{"formula": "MnFe4Ge2RuN2", "sg": "Pm", "xc": "ML-DFT-r2SCAN", "plasma energy in r2SCAN [eV]": 2.10}
{"formula": "Mg₃Ga₇Bi₆AsPd₄", "sg": "P2₁/c, no. 14", "xc": "ML-DFT-r2SCAN", "plasma frequency [eV]": 3.03}
{"formula": "La₄RuIr₂", "sg": "C2/m, no. 12", "xc": "ML-DFT-r2SCAN", "plasma frequency [eV]": 2.91}
{"formula": "Fe₄YRu", "sg": "Cmmm, no. 65", "xc": "ML-r2SCAN, from the Fermi surface", "mean plasma frequency [eV]": 3.77}
{"formula": "Ca2RhCuZn", "sg": "Imm2", "xc": "ML-DFT-r2SCAN", "plasma frequency [eV]": 4.84}
{"formula": "ZrAu₂Fe₂", "sg": "Cmcm, no. 63", "xc": "ML-DFT-r2SCAN", "plasma frequency [eV]": 3.90}
{"formula": "YbB₆", "sg": "Pm3̄m, no. 221", "xc": "ML-DFT-r2SCAN", "plasma frequency [eV]": 1.85}
{"formula": "Sn3CuGa12", "sg": "P4/mmm", "xc": "ML-DFT-r2SCAN", "plasma frequency [eV]": 8.75}
{"formula": "Ca₁₄FeCoB₆", "sg": "I4̄m2, no. 119", "xc": "ML-DFT-r2SCAN", "plasma frequency [eV]": 1.83}
{"formula": "Zn₆Ga₃Cu₂Ag₄Au₃", "sg": "R3, no. 146", "xc": "ML-DFT-r2SCAN", "plasma frequency [eV]": 6.02}
{"formula": "GeIrO₄", "sg": "Cmmm, no. 65", "xc": "ML-DFT-r2SCAN", "plasma frequency [eV]": 1.45}
{"formula": "MgTe2", "sg": "P-3m1", "xc": "ML-r2SCAN+rVV10", "plasma frequency [eV]": 4.97}
{"formula": "CaCu₄Sb₂", "sg": "R3̄m, no. 166", "xc": "ML-DFT-r2SCAN", "plasma frequency [eV]": 3.50}
{"formula": "Sc₂TaNbGe₂", "sg": "P4̄m2, no. 115", "xc": "ML-DFT-r2SCAN", "plasma frequency [eV]": 3.36}
{"formula": "La₂Y₃Sc", "sg": "C2/c, no. 15", "xc": "ML-DFT-r2SCAN", "plasma frequency [eV]": 2.18}
{"formula": "HfZrGe", "sg": "P4/mbm", "xc": "ML-DFT-r2SCAN", "plasma frequency [eV]": 3.78}
{"formula": "WRu₃", "sg": "I4/mmm, no. 139", "xc": "ML-DFT-r2SCAN", "plasma frequency [eV]": 6.53}
{"formula": "Pr6RuPd2", "sg": "Amm2", "xc": "ML-DFT-r2SCAN", "plasma frequency [eV]": 2.12}
{"formula": "Y₂PC₂", "sg": "Pnma, no. 62", "xc": "ML-r2SCAN, from the Fermi surface", "mean plasma frequency [eV]": 2.74}
{"formula": "ScGaAg₂Ge₂", "sg": "Cmce, no. 64", "xc": "ML-DFT-r2SCAN", "plasma frequency [eV]": 3.88}
{"formula": "Au₄Al₃", "sg": "Pbca, no. 61", "xc": "ML-DFT-r2SCAN", "plasma frequency [eV]": 4.75}
{"formula": "ZnIn₂Ga₂", "sg": "P4/mbm, no. 127", "xc": "ML-DFT-r2SCAN", "plasma frequency [eV]": 8.25}
{"formula": "TaCoRhGa", "sg": "F-43m", "xc": "ML-DFT-r2SCAN", "plasma frequency [eV]": 1.33}
{"formula": "Th₂NbFe₅B₂", "sg": "P4/mbm, no. 127", "xc": "ML-DFT-r2SCAN", "plasma frequency [eV]": 2.49}
{"formula": "Lu₅Zn₂Sb", "sg": "I4/mcm, no. 140", "xc": "ML-DFT-r2SCAN", "plasma frequency [eV]": 2.08}
{"formula": "La₄Ag₂Pd₅", "sg": "P2/m, no. 10", "xc": "ML-DFT-r2SCAN", "plasma frequency [eV]": 3.06}
{"formula": "Mg₄Ga₁₂Sn₂Pd₆Pt₃S₃", "sg": "P3̄m1, no. 164", "xc": "ML-DFT-r2SCAN", "plasma frequency [eV]": 4.13}
{"formula": "Co2NiGa", "sg": "R-3m", "xc": "ML-DFT-r2SCAN", "plasma frequency [eV]": 6.01}
{"formula": "ScMo2Si", "sg": "P42/mmc", "xc": "ML-DFT-r2SCAN", "plasma frequency [eV]": 3.68}
{"formula": "Y₆RhIn₂", "sg": "P6̄2m, no. 189", "xc": "ML-DFT-r2SCAN", "plasma frequency [eV]": 2.50}
{"formula": "ordered Ta₁.₅Nb₁.₅W", "sg": "Pmmm, no. 47", "xc": "ML-DFT-r2SCAN", "plasma frequency [eV]": 7.33}
{"formula": "PtGaSe₄", "sg": "P2/m, no. 10", "xc": "ML-r2SCAN+rVV10", "plasma frequency [eV]": 2.91}